Machine-learning estimates, not calculations

compound & functional & separation work [J/m²] \\
\hline
Pm-3m YAg(111) on Pm-3m HoHg(100) & ML-r2SCAN+rVV10 & 2.46 \\